These calculated values have been blurred a little, so none is exact

* monoclinic HfO2 in P21/c, C on O's site next to C on O's site: approximate HSE06 (remark: C_O–C_O(+8) may not be converged; C_O–C_O(+6) may not be converged; the host may rearrange around C_O–C_O(+8); a level of C_O–C_O may be missing) (8+/6+) thermodynamic transition level above the valence band edge -0.28 eV
* ZrO<sub>2</sub> (zirconium(IV) oxide) in P4<sub>2</sub>/nmc, interstitial N (N<sub>i</sub>) diffusion, tetragonal, charge state -3: approximate r2SCAN (remark: With this defect the whole of the smaller supercell can distort from the tetragonal structure, and fall in r2SCAN by 1.6 eV; The lowest form's or the saddle's largest moves, in the smaller cell and then in HSE06, add up to over 0.8 Å, so HSE06's value is less sure) 3D migration energy barrier E<sub>m</sub> 2.02 eV